Machine-learning estimates, not calculations

{"formula": "2H-WS2", "sg": "P63/mmc", "case": "Ge on W's site next to Mg on W's site", "xc": "estimated HSE06 hybrid DFT", "pair binding energy (neutral defects, energy released on pairing) [eV]": 0.53}
{"formula": "w-AlN", "case": "Li_{Al}–P_{N} center", "xc": "ML-estimated HSE06 hybrid DFT", "pair binding energy (Fermi level at the conduction band minimum, energy released on pairing) [eV]": 0.32}
{"formula": "zinc-blende AlAs", "sg": "F-43m", "case": "Mn on Al's site next to P on Al's site", "xc": "estimated HSE06 hybrid DFT", "pair binding energy (Mn_{Al}[-1] + P_{Al}[+1] -> (Mn_{Al}-P_{Al})[0], energy released on pairing) [eV]": 0.64}
{"formula": "NZr", "sg": "Fm-3m, #225", "case": "vacancy-mediated Pd diffusion on the N sublattice, rock-salt", "xc": "estimated r2SCAN meta-GGA", "migration barrier [eV]": 4.09}
{"formula": "C", "sg": "Fd-3m", "case": "Se on C's site next to interstitial Ni", "xc": "ML-predicted HSE06 hybrid DFT", "remark": "shallow levels aren't counted", "(+1/0) charge transition level above the VBM [eV]": 2.99}
{"formula": "cubic O₃Y₂", "case": "Mg_{Y}–Zr_{Y} center", "xc": "estimated HSE06 hybrid DFT", "remark": "shallow levels aren't counted", "(0/-1) charge transition level above the VBM [eV]": 5.36}
{"formula": "α-Al₂O₃", "case": "Ti_{Al}–Cuᵢ center", "xc": "ML-estimated HSE06 hybrid DFT", "pair binding energy (Ti_{Al}[+1] + Cuᵢ[+2] -> (Ti_{Al}-Cuᵢ)[+3], energy released on pairing) [eV]": -0.78}
{"formula": "HfO2", "sg": "P21/c", "case": "vanadium migration by the interstitial mechanism, monoclinic, charge +3", "xc": "ML-r2SCAN meta-GGA", "migration barrier [eV]": 2.62}
{"formula": "zircon-type HfO₄Si", "case": "Na_{Hf}–Cuᵢ center", "xc": "ML-HSE06 hybrid DFT", "remark": "shallow levels aren't counted", "(0/-1) charge transition level below the CBM [eV]": 5.97}
{"formula": "tetragonal SrTiO3", "sg": "I4/mcm", "case": "Fe on Sr's site next to Mo on Sr's site", "xc": "estimated HSE06 hybrid DFT", "remark": "shallow levels aren't counted", "(+5/+4) charge transition level above the VBM [eV]": 1.18}
{"formula": "cubic BN", "case": "Br_{N}–Ta_{B} center", "xc": "ML-estimated HSE06 hybrid DFT", "remark": "shallow levels aren't counted", "(+2/+1) charge transition level below the CBM [eV]": 2.4}
{"formula": "B1 MgO", "case": "Zr_{Mg}–Zr_{Mg} center", "xc": "ML-HSE06 hybrid DFT", "remark": "shallow levels aren't counted", "(0/-1) charge transition level above the VBM [eV]": 6.43}
{"formula": "Cu₂O", "sg": "Pn-3m, #224", "case": "diffusion of interstitial S, cuprite, -2 charge state", "xc": "ML-predicted r2SCAN meta-GGA", "migration barrier [eV]": 0.4}
{"formula": "GaSb", "sg": "F-43m, #216", "case": "diffusion of interstitial Mo, zinc-blende, +2 charge state", "xc": "ML-predicted r2SCAN meta-GGA", "migration barrier [eV]": 1.07}
{"formula": "bixbyite In₂O₃", "sg": "Ia-3, #206", "case": "Sb_{In}–Vac_{O} center", "xc": "ML-predicted HSE06 hybrid DFT", "remark": "shallow levels aren't counted", "(+3/+2) charge transition level above the VBM [eV]": 1.77}
{"formula": "Ge-I", "case": "Ga_{Ge}–Cᵢ center", "xc": "ML-HSE06 hybrid DFT", "remark": "shallow levels aren't counted", "(0/-1) charge transition level above the VBM [eV]": 0.49}